- Cs2BaSiO4 (space group Cmce), (021) surface: ML-RPBE ΔE_ads(CO) at the RPBE level -0.44 eV